# Properties predicted by machine learning for known or invented materials (not first-principles results)

interface of KNbO3 with Ca0.5Pb0.5Hf0.5Ge0.5O3, (001) orientation, at the in-plane lattice constant of KTaO3
functional: an ML model of a dielectric-dependent hybrid+SOC
remark: this method failed a lab check
VBO (first layer − the second layer): -0.92 eV

K0.5Ag0.5TaO3/LaScO3 on NdScO3(001)
functional: an ML model of a dielectric-dependent hybrid+SOC
remark: this method failed a lab check
VBO (first layer − the second layer): 0.24 eV

interface of Ag0.5K0.5SbO3 with NaNbO3, (001) orientation, at the in-plane lattice constant of PbSn0.5Ti0.5O3
functional: an ML model of a dielectric-dependent hybrid+SOC
remark: this method failed a lab check
VBO (first layer − the second layer): 0.36 eV

interface of CaHfO3 with Ba0.5Sr0.5Hf0.5Ge0.5O3, (001) orientation, at the in-plane lattice constant of Ba0.5Ca0.5Sn0.75Ti0.25O3
functional: an ML model of a dielectric-dependent hybrid+SOC
remark: this method failed a lab check
VBO (first layer − the second layer): -0.01 eV

interface of Ag0.5K0.5NbO3 with NaNbO3, (001) orientation, at the in-plane lattice constant of LSAT
functional: an ML model of a dielectric-dependent hybrid+SOC
remark: this method failed a lab check
VBO (first layer − the second layer): 0.84 eV

interface of LaY0.75Al0.25O3 with LaIn0.75Sc0.25O3, (001) orientation, at the in-plane lattice constant of NaNbO3
functional: an ML model of a dielectric-dependent hybrid+SOC
remark: this method failed a lab check
VBO (first layer − the second layer): -0.14 eV

interface of β-Ga1.75Al0.25O3 with β-Ga2O3, (001) orientation, at the in-plane lattice constant of β-Al2O3
functional: an ML model of a dielectric-dependent hybrid+SOC
remark: this method failed a lab check
VBO (first layer − the second layer): 0.00 eV

interface of β-Ga2O3 with β-Al1.25In0.5Ga0.25O3, (010) orientation, at the in-plane lattice constant of β-AlIn0.5Ga0.5O3
functional: an ML model of a dielectric-dependent hybrid+SOC
remark: this method failed a lab check
VBO (first layer − the second layer): 0.18 eV

interface of β-In0.25Al0.75GaO3 with β-Al1.25In0.5Ga0.25O3, (−201) orientation, at the in-plane lattice constant of β-Ga2O3
functional: an ML model of a dielectric-dependent hybrid+SOC
remark: this method failed a lab check
VBO (first layer − the second layer): -0.06 eV

interface of β-Al0.25In0.25Ga1.5O3 with β-Ga0.75Al1.25O3, (001) orientation, at the in-plane lattice constant of β-Al1.5Ga0.5O3
functional: an ML model of a dielectric-dependent hybrid+SOC
remark: this method failed a lab check
VBO (first layer − the second layer): 0.30 eV

interface of KNbO3 with PbZrO3, (001) orientation, at the in-plane lattice constant of CaHf0.75Ti0.25O3
functional: an ML model of a dielectric-dependent hybrid+SOC
remark: this method failed a lab check
VBO (first layer − the second layer): -0.86 eV

interface of AgNb0.25Ta0.75O3 with KTaO3, (001) orientation, at the in-plane lattice constant of SrTiO3
functional: an ML model of a dielectric-dependent hybrid+SOC
remark: this method failed a lab check
VBO (first layer − the second layer): 0.89 eV